Approximate values: calculated results with some random noise added.

Q: What is the approximate r²SCAN metastable charge-state transition level (0/-1) referenced to the VBM for the In(Hf)–Cu(i) pair in baddeleyite-type hafnium dioxide? A: 3.86 eV.
Our approximate HSE estimate of the metastable charge-state transition level (+1/0) referenced to the VBM for the Al(Sn)–N(O) pair in rutile tin(IV) oxide (No. 136) (remark: the host may rearrange around Al_Sn–N_O(0)) is about 1.97 eV.
Q: What is the approximate r²SCAN metastable charge-state transition level (+2/+1) referenced to the VBM for O on N's site next to S on N's site in BN (F-43m)? A: 4.02 eV.
For reference, the approximate r²SCAN metastable charge-state transition level (+1/0) referenced to the VBM for P on Si's site next to interstitial H in Si2N2O (Cmc21) is about 1.2 eV.
[approximate HSE] The metastable charge-state transition level (0/-1) referenced to the VBM for B on N's site next to N on B's site in h-BN (P63/mmc) is about 5.11 eV.
The short answer is that the approximate HSE metastable charge-state transition level (+1/0) referenced to the VBM for Al on Ga's site next to a vacancy of O in beta-Ga2O3 (C2/m) is about 1.98 eV.
The approximate HSE value of the metastable charge-state transition level (+1/0) referenced to the VBM for the O(N)–H(i) pair in BN (boron nitride) (No. 216) is about 2.0 eV.
If you need the metastable charge-state transition level (-1/-2) referenced to the VBM for the V(Ga)–V(Sb) pair in GaSb (gallium(III) antimonide), approximate HSE gives 0.4 eV.
In the case of the O(P)–O(P) pair in InP (indium monophosphide), the metastable charge-state transition level (+2/+1) referenced to the VBM from approximate HSE is 0.63 eV.
When the C(O)–La(Zr) pair in monoclinic zirconium oxide (No. 14) is treated with approximate HSE, the metastable charge-state transition level (+2/+1) referenced to the VBM is about 2.94 eV.
Question: For the Ge(Y)–Si(Y) pair in C-type yttrium(III) oxide, what is the metastable charge-state transition level (0/-1) referenced to the VBM in approximate r²SCAN? Answer: 4.25 eV.
Based on approximate HSE, the metastable charge-state transition level (+1/0) referenced to the VBM for the V(O)–V(O) pair in low quartz (silicon(IV) oxide) is estimated at about 2.15 eV.
With exchange and correlation described by approximate HSE, the metastable charge-state transition level (0/-1) referenced to the VBM for the Sn(Ga)–V(Ga) pair in InGaZnO4 (indium gallium zinc oxide) (No. 10, an ordered alloy) is 1.15 eV.
As for Ca on La's site next to a vacancy of Al in rhombohedral LaAlO3 (R-3c), the metastable charge-state transition level (-3/-4) referenced to the VBM with approximate HSE comes out at 1.02 eV.
